Estimates, from a fitted model

Columns: ML-estimated θ_D [kelvins]; ML-estimated mean atomic volume [Å³]; ML-estimated total thermal conductivity [W/(m K)]; ML-estimated hardness [HV]
CrC5PO7 is 319, 16.2, 5.2, 430
Zr-Tl-Ru compound ZrTlRu (space group F-43m) is 262, 19.1, 6.8, 502
Ce-Mg-Co compound Ce4MgCo is 164, 27, 0.89, 152
iron tin phosphide Fe3SnP is 335, 13.4, 6.1, 670
sodium zinc cobalt oxide Na0.6Zn0.25Co0.75O2 is 380, 11.8, 3.09, 470
Sr2PdBr2O2 is 253, 20, 2.44, 314
Zr-Ru-Al compound ZrRu2Al (space group Fm-3m) is 417, 15.2, 34.1, 911
KYWNiO6 is 428, 12.2, 2.55, 747
Na2Mg3SiP4 is 388, 21, 3.39, 440
Fe3Ge2Te6 is 169, 25, 1.71, 188
Ta0.6Ti0.4B1.97 is 783, 8.7, 79, 2616
CsNi2Se3 (space group Cmcm) is 156, 26, 1.45, 163
Eu-In-Au compound EuInAu2 (space group Fm-3m) is 153, 22, 21.3, 213
Li0.75Al0.98Si1.25Ga0.014 (space group P4/nmm) is 519, 17.0, 12.0, 495
CdSn0.97Ge0.03As2 is 229, 28, 5.6, 330
S0.25Se0.75 (space group R-3) is 155, 27, 1.36, 60
Ga21B6Pt13 (space group Im-3) is 258, 14.6, 19.5, 659
Na5SiTe9As9 is 169, 29, 0.64, 143
Ni-Bi compound Ni2Bi is 217, 15.4, 15.3, 315
RbLi2GdV2O8 is 360, 14.2, 2.09, 399
Fe15Co9HfNi8Al is 410, 12.0, 41.2, 317
Y0.42Er2.58Ni2Ga2S2.9 is 305, 18.5, 9.5, 503
V-Hf compound V0.94Hf0.06 is 349, 14.3, 14.4, 431
Na2SeO3S (space group C2/m) is 301, 16.1, 1.27, 177